YCd on amorphous HfSiO4 by ML-DFT (r2SCAN) (remark: a learned potential made the glass; this method failed a lab check) → effective work function of the metal on the dielectric 3.72 eV